{"compound": "rhombohedral Ac3PS3(02-21) surface", "space_group": "No. 161", "method": "ML-DFT-r2SCAN", "surface energy [J/m2]": 0.9}
{"compound": "Fm-3m LiCl(100) on P-3m1 SrMg2As2(10-11)", "method": "ML-r2SCAN+rVV10 with HSE06 band edges", "valence offset (film less substrate) [eV]": -4.1}
{"compound": "Ga(010) deposited on CaSnO3(001)", "method": "ML-r2SCAN+rVV10", "remark": "this method failed a lab check", "work of separation [J/m²]": 1.5}
{"compound": "monoclinic KAu(CN)4", "space_group": "No. 13", "method": "ML-DFT-r2SCAN", "mean electron mass [m_e]": 2.7}
{"compound": "TiB2 on AlAs(110)", "method": "ML-DFT-r2SCAN", "interface energy [J/m²]": 2.3}
{"compound": "In0.125Al0.5625Ga0.3125N/AlN heterostructure, (10−10) orientation, at the in-plane lattice constant of GaN", "method": "ML-HSE06 + SOC", "remark": "this method failed a lab check", "hole barrier from the first layer into the second [eV]": 0.4}
{"compound": "triclinic NiB4O8", "space_group": "No. 2", "method": "ML-DFT-r2SCAN", "bulk modulus [GPa]": 165}
{"compound": "triclinic Sr2CaBSbN2", "space_group": "No. 2", "system": "hydrogen interstitial defect (H_i), in the growth environment that most promotes this defect", "method": "ML-r2SCAN with HSE06 band edges", "remark": "further charges may be stable", "formation energy with Fermi level in mid gap [eV]": 0.8}